- CrNb2Te4 [No. 12]: ML-DFT-r2SCAN estimated band gap 0.0 eV
- La(SeO3)F [No. 11]: ML-DFT-r2SCAN (remark: without LO-TO splitting) highest-frequency Γ mode without LO–TO splitting 854 cm⁻¹
- Na2SO4 [Fddd], at 300 K: ML-DFT-r2SCAN phonon thermal conductivity of the isotopically pure crystal 1.9 W/mK
- Al4As2Se3 [No. 1], (010) slab, from the bulk band edges: ML-r2SCAN+rVV10 IP 5.9 eV
- CoMn2O5 [No. 63]: ML-DFT-PBEsol incompressibility 190 GPa
- a-SiO2 covered by Ir3Lu: ML-DFT-r2SCAN (remark: a learned potential made the glass) unrelaxed work of adhesion 1.6 J/m²
- amorphous yttrium silicon oxynitride (Si/(Y+Si) = 0.46, N/(N+O) = 0.29): ML-DFT-r2SCAN (remark: a learned potential made the glass) estimated band gap Eg including band-tail states 3.5 eV
- Cu2GeSiS4 [No. 31], antisite germanium on the silicon sublattice: ML-r2SCAN with HSE06 band edges (remark: further charges may be stable) (0/-) defect level above the top of the valence band 1.3 eV
- RbNbS3 [No. 36], (010) slab: ML-DFT-r2SCAN IP 4.7 eV
- Na2BeGeTeS3 [Cm], (010) surface: ML-RPBE CO adsorption energy (RPBE) -0.3 eV
- Li4PtS4 [No. 63], lithium-site silver: ML-DFT-HSE06 (remark: further charges may be stable) (0/-) defect level above the top of the valence band 1.8 eV
- Si4B4O7N4H2 [No. 6]: ML-DFT-r2SCAN electron effective mass 0.8 m_e
- Cu(100)/FeSi(100): ML-r2SCAN+rVV10 with HSE06 band edges (remark: this method failed a lab check) Schottky barrier Φn 0.8 eV
- Nb3In on CdZnTe2(001): ML-r2SCAN with HSE06 band edges (remark: this method failed a lab check) Schottky barrier Φn 0.8 eV
- YZn3 on AlSb(001): ML-DFT-r2SCAN energy per unit interface area 0.2 J/m²
- NaNbO3/BaTixGe1−xO3 (x = 0.25), pseudomorphic on GdScO3(001): an ML model of a dielectric-dependent hybrid with spin–orbit coupling (remark: this method failed a lab check) conduction-band offset (BaTi0.25Ge0.75O3 minus NaNbO3) 0.1 eV
- 1L-WSi2N4 supported on Au(111): ML-r2SCAN+rVV10 with HSE06 band edges (remark: this method failed a lab check) Schottky barrier Φn 1.6 eV
- amorphous As49Zr22Se29: ML-r2SCAN+rVV10 (remark: a learned potential made the glass) formation energy relative to the pure elements -0.6 eV/atom
- MgAu/Ge(110) metal-semiconductor junction: ML-r2SCAN with HSE06 band edges (remark: this method failed a lab check) Schottky barrier Φn 0.6 eV
- Ba2Ac2CoTe2O12 [No. 148]: ML-r2SCAN+U and HSE06 high-frequency dielectric constant 3.9
- Ta14AuS2 [No. 148], Au_Ta + Ta_Au antisite pair, charge: 0: ML-DFT-r2SCAN formation energy of a close antisite pair 0.2 eV
- BaY4Si5O17 [No. 11], silicon-site boron: ML-r2SCAN with HSE06 band edges (remark: further charges may be stable) (0/-) defect level above the top of the valence band 1.8 eV
- amorphous Ge0.29P0.3Se0.41: ML-DFT-r2SCAN (remark: a learned potential made the glass) ε(0) 13
- BiGaO3/LaAl0.5Sc0.5O3 on Ba0.5Sr0.5Zr0.75Sn0.25O3(001): an ML model of a dielectric-dependent hybrid with spin–orbit coupling (remark: this method failed a lab check) conduction-band offset (LaAl0.5Sc0.5O3 minus BiGaO3) 2.3 eV